Values estimated by a neural network for known or invented materials (not calculations).

When WCuSiO6 (No. 4) is calculated with ML-r²SCAN+U, the E_f is -2.15 eV/atom.

When Al6YHfLa2 (No. 99) is calculated with ML-r²SCAN, the B_0 is 71 GPa.

We ran ML-r²SCAN+rVV10 on Mo2Sn5Re3Cl30 (No. 19) and found that its predicted energy gap is 1.12 eV.

When In2ScCa4CN2F15 (No. 63) is calculated with ML-r²SCAN, the hole eff. mass is 15.6 m_e.